Estimated by a model fitted to DFT

[ML-estimated r²SCAN+rVV10] film of Ru (10-10) [P63/mmc] on BaAl2Te4 (100) [P4/nbm] (remark: this method failed a lab check: work of separation): work of separation = 2.13 J/m²
[ML-estimated r²SCAN+rVV10] film of TbHg (100) [Pm-3m] on Ta (110) [Im-3m]: work of separation = 3.12 J/m²
[ML-estimated r²SCAN+rVV10] film of SrSe (100) [Fm-3m] on MgF2 (110) [P42/mnm]: work of separation = 0.49 J/m²
[ML-estimated r²SCAN+rVV10] film of Ba2Nb5O9 (001) [P4/mmm] on Ga2AsP (100) [P-4m2] [zincblende (110)] (remark: this method failed a lab check: work of separation): work of separation = 0.87 J/m²
[ML-estimated r²SCAN+rVV10] film of MgPd (110) [Pm-3m] on LaRh (010) [Cmcm]: work of separation = 1.7 J/m²
[ML-estimated r²SCAN+rVV10] film of CuMnAs (001) [P4/nmm] on Pd7Se2 (10-1) [P21/c]: work of separation = 3.15 J/m²
[ML-estimated r²SCAN+rVV10] Pnma Pd3B(110) on P21/m Ta2Se3(10-1): work of separation = 1.09 J/m²
[ML-estimated r²SCAN+rVV10] film of NbP (001) [I41md] on YSe (100) [Fm-3m]: work of separation = 2.19 J/m²
[ML-estimated r²SCAN+rVV10] P63/m Nb3S4(10-10) on Fm-3m K2SnCl6(110) (remark: this method failed a lab check: work of separation): work of separation = 1.26 J/m²
[ML-estimated r²SCAN+rVV10] Fm-3m LaTe(100) on Pm-3m AuZn(100): work of separation = 1.86 J/m²
[ML-estimated r²SCAN+rVV10] film of Rh (111) [Fm-3m] on VIr3 (110) [Pm-3m]: work of separation = 5.03 J/m²
[ML-estimated r²SCAN+rVV10] P63/mmc WB2(0001) on Pm-3m NdHg(100): work of separation = 3.54 J/m²
[ML-estimated r²SCAN+rVV10] film of SrSn (001) [Cmcm] on NdSb (100) [Fm-3m]: work of separation = 0.84 J/m²
[ML-estimated r²SCAN+rVV10] film of Hf2S (10-12) [P63/mmc] on Zr2Si (101) [I4/mcm]: work of separation = 3.31 J/m²
[ML-estimated r²SCAN+rVV10] film of Cu2CdGeSe4 (001) [I-42m] on ZnSnP2 (100) [I-42d]: work of separation = 0.42 J/m²
[ML-estimated r²SCAN+rVV10] Ga (010) deposited on SrMoO3 (110) (remark: this method has passed no lab check, and failed one on pairs that react): work of separation = 1.41 J/m²